Predictions of a model fitted to DFT for real and hypothetical materials (not first-principles results):

trigonal Mo<sub>2</sub>Se<sub>3</sub>S (space group P3m1), H at an interstitial site
functional: ML-DD-RSH-CAM
remark: further charges may be stable
(0/+) thermodynamic transition level above the valence band edge: 1.00 eV

tetragonal Al<sub>2</sub>S<sub>3</sub>, Ti on the Al site
functional: ML-DFT-HSE06
remark: further charges may be stable
(0/+) thermodynamic transition level above the valence band edge: 0.96 eV

monoclinic Sc(SO<sub>4</sub>)(OH) (space group C2/c), Pd on the O site
functional: ML-DFT-HSE06
remark: further charges may be stable
(0/+) thermodynamic transition level above the valence band edge: 3.15 eV

Ba5Se4S (space group Immm), La on Ba's site
functional: ML-r2SCAN+rVV10 with HSE06 band edges
remark: further charges may be stable
(0/+) thermodynamic transition level above the valence band edge: 2.82 eV

Pr2(HPO3)3·H2O (space group P21/c), Al on Pr's site
functional: ML-DFT-HSE06
remark: further charges may be stable; 4f levels left out
(0/+) thermodynamic transition level above the valence band edge: 1.13 eV

tetragonal Ag<sub>2</sub>CdSiTe<sub>4</sub> (space group I-42m), Th on the Cd site
functional: ML-DFT-HSE06
remark: further charges may be stable
(0/+) thermodynamic transition level above the valence band edge: 0.95 eV

trigonal HgMgTe<sub>2</sub> (space group P3m1), Te-on-Mg antisite
functional: ML-DFT-HSE06
remark: further charges may be stable
(0/+) thermodynamic transition level above the valence band edge: 0.40 eV

orthorhombic CaSc<sub>2</sub>O<sub>4</sub> (space group Cmcm), Zr on the Sc site
functional: ML-DFT-HSE06
remark: further charges may be stable
(0/+) thermodynamic transition level above the valence band edge: 4.36 eV